Calculated results with some random noise added

Q: What does approximate HSE06 give for a nearest-neighbor pair of a nickel interstitial and a phosphorus atom occupying a silicon site in silicon?
A: The binding energy associated with P_Si(+1) + Ni_i(0) → P_Si–Ni_i(+1) is -0.2 eV.